ML estimates for materials that may not exist (not calculations):

We ran ML-DFT-HSE06 on niobium incorporated on the hafnium sublattice (NbHf) in ordered Hf₀.₇₅Zr₀.₂₅O₂ (I-42m, tetragonal) (remark: further charges may be stable) and found that its (+/0) thermodynamic transition level above the valence band edge is 3.97 eV.
We ran ML-DFT-r2SCAN on Pt₃Hg (Cmmm, orthorhombic) and found that its formation energy is 0.01 eV/atom.
We ran ML-r2SCAN+rVV10 on TiN(001) on WO2(111) (tugarinovite structure) (remark: this method failed a lab check) and found that its work of separation W_sep is 1.72 J/m^2.
When Mg2CoO4 (Cc) is calculated with ML-r2SCAN+U, the bulk modulus B is 163 GPa.
When Sn8MoSeS17 (C222) (at 300 K) is calculated with ML-DFT-r2SCAN, the lattice thermal conductivity κ_pure of isotopically pure material is 4.7 W/m-K.
When C₇H₉FO₂ (C2/c, monoclinic) is calculated with ML-r2SCAN+rVV10, the electron effective mass m* is 5.1 mₑ.
When In₇Ga₂₄RhO₄₈ (P1, triclinic) is calculated with ML-DFT-HSE06, the formation energy is -1.83 eV/atom.
When amorphous 62.1HfO₂·31Nb₂O₅·6.9Ta₂O₅ is calculated with ML-r2SCAN+rVV10 (remark: a learned potential made the glass), the density is 6.70 g/cm³.
When Mo₂₆Sn (Im-3m, cubic) is calculated with ML-DFT-r2SCAN, the shear modulus G is 121 GPa.
We ran ML-DFT-r2SCAN on CaAg₇Ga₅ (I4/mmm, tetragonal) and found that its ħω_p is 5.04 eV.
When potassium manganese phosphate (KMnPO₄) (P-1, triclinic) is calculated with ML-r2SCAN+U+rVV10, the estimated electronic band gap is 3.81 eV.
When the (-411) surface of Ce3Al6Si4Ni4Ir4 (P1) is calculated with ML-DFT-r2SCAN, the DFT-r2SCAN adsorption energy of atomic chlorine is -2.22 eV.
We ran ML-DFT-PBEsol on the (0001) surface plane of Ba₆Zn₁₂Fe₂Co (P3₁21, trigonal) and found that its specific surface energy is 0.59 J/m^2.
We ran ML-r2SCAN and r2SCAN+rVV10 on Na₂MgGeTe₄ (I-42m, tetragonal) and found that its ε(0) is 13.6.
We ran ML-r2SCAN+rVV10 on P6/mmm SrAg5(0001) on I-42d AgAlTe2(110) (remark: this method failed a lab check) and found that its work of separation W_sep is 1.06 J/m^2.
We ran ML-DFT-r2SCAN on amorphous B67La24Mo9 oxide (remark: a learned potential made the glass) and found that its static relative permittivity ε_r is 9.9.
We ran ML-DFT-r2SCAN on Sr₂NiAuIn₄ (R3m, rhombohedral) and found that its ħω_p is 4.35 eV.
We ran ML-r2SCAN on a learned potential's paths on O migration by the vacancy mechanism in Dy2O3 (P21/c) (charge: -2, path: the easiest) and found that its activation barrier for hopping is 0.67 eV.
When the (110) surface plane of Sc₂B₃C₂ (Cmmm, orthorhombic) is calculated with ML-DFT-r2SCAN, the specific surface energy is 1.99 J/m^2.
When a Nb₃V/amorphous SiO₂ stack is calculated with ML-DFT-r2SCAN (remark: a learned potential made the glass), the unrelaxed W_sep is 2.34 J/m^2.
When nitrogen incorporated on the oxygen sublattice (NO) in zinc orthostannate (Zn₂SnO₄) (Cmmm, orthorhombic) (in the growth regime where the defect forms most readily) is calculated with ML-r2SCAN with HSE06 band edges (remark: further charges may be stable), the formation energy with the Fermi level at midgap is 2.93 eV.
We ran ML-DFT-r2SCAN on Pd7ZnP2Te2 (I4/mmm) and found that its ħω_p is 4.66 eV.
We ran ML-r2SCAN+rVV10 on CaHBr₂ (C2/m, monoclinic) (T = 300 K) and found that its lattice thermal conductivity κ_pure of isotopically pure material is 1.81 W/m-K.
When the (110) surface plane of cobalt metastannate (CoSnO₃) (C2/c, monoclinic) is calculated with ML-DFT-r2SCAN, the specific surface energy is 1.05 J/m^2.